These calculated values have been blurred a little, so none is exact

approximate HSE06 predicts that Al on interstitial sites in charge state +3 in orthorhombic YF3 has a diffusion barrier (along [0 1 0]) of 2.31 eV. approximate r2SCAN predicts that the Ru interstitial carrying total charge 0 in WS2 (bulk 2H, unpaired electrons: 2) has a long-range migration barrier (within the (0 0 1) plane) of 0.46 eV. approximate r2SCAN gives Y-site Be with an adjacent Y vacancy, q = -4 in Y2O3 (Ia-3) (bixbyite) (remark: The guest and the vacancy have formal charges of one sign, so they may repel, and be kept together only by the definition) a migration barrier (in all three dimensions) of 2.35 eV. approximate r2SCAN predicts that interstitial Mn atoms, q = 0 in Si3N4 (P63/m) (β-phase, unpaired electrons: 3) has a rate-limiting migration barrier (along [0 0 1]) of 0.17 eV. approximate HSE06 predicts that N migration by the vacancy mechanism in ZrO2 (P21/c) (monoclinic, on O's site, paired with a vacancy of O, charge -1) has a hopping barrier for long-range diffusion (along [0 1 0]) of 3.28 eV. approximate r2SCAN gives N migration by the interstitial mechanism in LiTaO3 (R3c) (rhombohedral, charge -3) a migration energy (in all three dimensions) of 1.03 eV. approximate HSE06 gives mobile interstitial As with charge -1 in LaAlO3 (R-3c) (rhombohedral) (remark: r2SCAN's barrier changed by -0.35 eV from the smaller supercell to the larger, so it may not be converged in the cell's size) a migration barrier (in all three dimensions) of 0.44 eV. approximate HSE06 gives interstitial K diffusion in Cu2O (Pn-3m) (cuprite, charge +1) an activation energy for migration (in all three dimensions) of 0.16 eV.